Approximate values from a learned model for known or invented materials (not first-principles results).

With ML-DFT (r2SCAN), we obtain for ordered Hf0.75Ti0.25Pt (Pm) an optical reflectivity R at 550 nm of 49.5 %.
With ML-DFT (r2SCAN), we obtain for La2Pd6GaAs (R-3m) an optical reflectivity R at 550 nm of 50.4 %.
With ML-DFT (r2SCAN), we obtain for Sr2AuAl4As3 (P-4m2) an optical reflectivity R at 550 nm of 41.5 %.
Calculations on La3ScAs4 (Cmmm) with ML-r2SCAN+rVV10 yield an optical reflectivity R at 550 nm of 34.5 %.
With ML-DFT (r2SCAN), we obtain for Sc4NiRh2Ti (Cmme) an optical reflectivity R at 550 nm of 42.1 %.
Calculations on Hf4C2PSe (P-6m2) with ML-DFT (r2SCAN) yield an optical reflectivity R at 550 nm of 43.7 %.
Calculations on CaBeZn2Cu3Rh (Cmmm) with ML-DFT (r2SCAN) yield an optical reflectivity R at 550 nm of 65.5 %.
Calculations on Rh6IrGa (P4/mmm) with ML-DFT (r2SCAN) yield an optical reflectivity R at 550 nm of 76.6 %.
Calculations on Sc4NiCu2Zn (R-3m) with ML-DFT (r2SCAN) yield an optical reflectivity R at 550 nm of 38.6 %.
Calculations on LiRu7N2 (R3m) with ML-DFT (r2SCAN) yield an optical reflectivity R at 550 nm of 65.8 %.
With ML-DFT (r2SCAN), we obtain for YRhSb2 (P4/nmm) an optical reflectivity R at 550 nm of 51.3 %.
Calculations on Sr10YScSi12 (Cmmm) with ML-DFT (r2SCAN) yield an optical reflectivity R at 550 nm of 38.4 %.